Estimated by a model fitted to DFT

We ran estimated HSE on substitutional Na on the Si site neighboring a missing N atom (Na(Si)–v(N)) in sinoite (disilicon dinitride oxide) and found that its pair binding energy for (Na(Si)–v(N))⁻³ formed from Na(Si)⁻³ + v(N)⁰ (energy cost of separating the pair) is 1.95 eV.

We ran ML-r²SCAN on the K–vacancy pair moving on the Ni sublattice in orthorhombic nickel monosilicide and found that its migration barrier is 2.66 eV.

When substitutional Li on the Ga site neighboring an interstitial F atom (Li(Ga)–F(i)) in beta-gallium oxide (C2/m, No. 12) is calculated with ML-estimated HSE (remark: shallow levels aren't counted), the acceptor level (0/-1) above E_v is 1.49 eV.

When substitutional Bi on the Ge site neighboring substitutional C on the Ge site (Bi(Ge)–C(Ge)) in zinc-blende SiGe (F-43m, No. 216) (chemically ordered alloy) is calculated with surrogate HSE, the pair binding energy for (Bi(Ge)–C(Ge))⁰ formed from Bi(Ge)⁺¹ + C(Ge)⁰ + e⁻ (energy cost of separating the pair) is 0.2 eV.

We ran ML-HSE on substitutional Ta on the Zr site neighboring an interstitial Li atom (Ta(Zr)–Li(i)) in monoclinic zirconia and found that its pair binding energy for neutral pair from neutral constituents (energy cost of separating the pair) is 0.31 eV.

When substitutional Hf on the B site neighboring substitutional Si on the B site (Hf(B)–Si(B)) in boron nitride (F-43m, No. 216) is calculated with ML-predicted HSE (remark: shallow levels aren't counted), the donor level (+1/0) above E_v is 4.3 eV.

We ran ML-r²SCAN on interstitial Mn diffusion in 4H-silicon carbide (triply positive) and found that its migration barrier is 2.9 eV.

We ran ML-predicted HSE on an interstitial H atom neighboring an interstitial K atom (H(i)–K(i)) in rhombohedral perovskite lanthanum aluminate and found that its pair binding energy for neutral pair from neutral constituents (energy cost of separating the pair) is 2.55 eV.